Approximate values from a learned model (not simulated directly)

amorphous La53Si32B15 oxide
functional: ML-r2SCAN+rVV10
remark: a learned potential made the glass
Young's modulus of elasticity: 74 GPa

crystalline Ir3Ni on amorphous Al2O3
functional: ML-r²SCAN
remark: a learned potential made the glass
unrelaxed work of adhesion: 1.26 J/m²

SrYAuSi$_3$ (#69)
functional: ML-r²SCAN
predicted band-gap energy: 0.00 eV

MnNi$_9$Al$_2$ (#123)
functional: ML-r²SCAN
predicted band-gap energy: 0.00 eV